- K2NaCrCl6 (Fm-3m), (100) surface: ML-r2SCAN+U specific surface energy 0.2 J/m2
- Hf3TiN4(131) slab (Cmmm, #65): ML-GGA-PBEsol specific surface energy 1.7 J/m2
- TmNi3Ga2 (P6/mmm): ML-r2SCAN meta-GGA ω_p 4.7 eV
- Pd (Fm-3m), dilute Mg solute: ML-r2SCAN meta-GGA dissolution energy from the elemental solute -2.2 eV
- Mo3S4/GaN (0001) contact: ML-r2SCAN meta-GGA interfacial energy σ 1.6 J/m2
- Ge2PdS6 (C2/m, #12), Pd_i center: ML-HSE06 hybrid DFT (remark: further charges may be stable) transition level ε(0/1+) measured from the VBM 1.0 eV
- orthorhombic CsS (101)/cubic RbCaF3 (110) heterostructure: ML-r2SCAN+rVV10 with HSE06 band edges barrier height for holes going from the film to the substrate 4.6 eV
- interface of Bi0.5Y0.5ScO3 with YScO3 on a (001) SrTiO3 substrate: an ML model of a dielectric-dependent hybrid+SOC (remark: this method failed a lab check) barrier height for electrons going from the first layer to the second layer 1.7 eV
- Fe13Cu2Ga4(0001) slab (R-3m, #166): ML-r2SCAN meta-GGA r2SCAN-calculated chlorine adsorption energy ΔE_Cl -1.5 eV
- Mn (P4132), dilute Rh solute: ML-r2SCAN meta-GGA dissolution energy from the elemental solute -1.0 eV
- LuMn2Ni8As3 (P4/nmm, #129): ML-r2SCAN meta-GGA ω_p 2.7 eV
- Lu3RuRh2 (P4/mmm), (103) surface: ML-RPBE H adsorption energy (RPBE) -0.9 eV
- interface of Al0.0625In0.9375As with AlSb on a (001) InAs substrate: ML-HSE06+SOC (remark: this method failed a lab check) barrier height for holes going from the first layer to the second layer -0.3 eV
- Mg2SrBr6 (C2/m, #12): ML-r2SCAN+rVV10 estimated bandgap energy 4.9 eV
- C12H12Br4O2 (C2/c): ML-HSE06, on the structure from r2SCAN+rVV10 HSE06 electronic dielectric constant 2.9
- AuIn2 (111) contact to single-layer SnSe2: ML-r2SCAN+rVV10 energy per unit area to separate the interface into unrelaxed slabs 0.8 J/m2